| Crystal | Method | Remark | Form. energy [eV per atom] |
|---|---|---|---|
| amorphous Ge27Te22Se51 (at.%) | ML-r2SCAN+D3 | a learned potential made the glass | -0.10 |
| amorphous Sb14Te11S75 (at.%) | ML-r2SCAN+D3 | a learned potential made the glass | 0.01 |
| amorphous Ga10Ge38Te52 (at.%) | ML-r2SCAN+D3 | a learned potential made the glass | -0.01 |
| amorphous Si62Sb7S31 (at.%) | ML-r2SCAN+D3 | a learned potential made the glass | -0.28 |
| amorphous Si0.49Hf0.46Sc0.05O1.2N0.52 | ML-r2SCAN | a learned potential made the glass | -2.45 |
| amorphous As57Se34Te9 | ML-r2SCAN+D3 | a learned potential made the glass | 0.05 |
| amorphous As41Sb14S45 (at.%) | ML-r2SCAN+D3 | a learned potential made the glass | -0.05 |
| amorphous SiO2–Al2O3–SrO (59.1 mol% SiO2, 25.8 mol% Al2O3, 15.1 mol% SrO) | ML-r2SCAN | a learned potential made the glass | -3.07 |
| amorphous Si0.69Al0.28Y0.03O1.34N0.34 | ML-r2SCAN | a learned potential made the glass | -2.55 |
| amorphous S81La19 oxide | ML-r2SCAN | a learned potential made the glass | -2.37 |
| amorphous Ti35Te20Se45 (at.%) | ML-r2SCAN+D3 | a learned potential made the glass | -0.82 |
| amorphous Si0.56Sc0.44O1.45N0.22 | ML-r2SCAN | a learned potential made the glass | -2.96 |
| amorphous SiO2–La2O3 (87.6 mol% SiO2, 12.4 mol% La2O3) | ML-r2SCAN | a learned potential made the glass | -3.09 |
| amorphous Si0.57Sc0.43O1.65N0.09 | ML-r2SCAN | a learned potential made the glass | -3.11 |
| amorphous Ga7Ge12As22S59 (at.%) | ML-r2SCAN+D3 | a learned potential made the glass | -0.23 |
| amorphous Ta0.54Si0.42Ti0.04O1.21N0.71 | ML-r2SCAN | a learned potential made the glass | -2.14 |
| amorphous Si0.71Ta0.29O1.9N0.17 | ML-r2SCAN | a learned potential made the glass | -2.73 |
| amorphous Ge14Sb9S77 (at.%) | ML-r2SCAN+D3 | a learned potential made the glass | -0.12 |
| amorphous SiO2–Ta2O5 (92.5 mol% SiO2, 7.5 mol% Ta2O5) | ML-r2SCAN | a learned potential made the glass | -2.93 |
| amorphous Ge39As10Sb20Se31 (at.%) | ML-r2SCAN+D3 | a learned potential made the glass | -0.02 |
| amorphous As35Se11S54 (at.%) | ML-r2SCAN+D3 | a learned potential made the glass | -0.03 |
| amorphous SiO2–TiO2–MgO (55 mol% SiO2, 34 mol% TiO2, 11 mol% MgO) | ML-r2SCAN | a learned potential made the glass | -2.95 |
| amorphous Al70Mg16Sc14 oxide | ML-r2SCAN | a learned potential made the glass | -3.16 |
| amorphous Si0.93Ti0.04Y0.03O1.3N0.46 | ML-r2SCAN | a learned potential made the glass | -2.37 |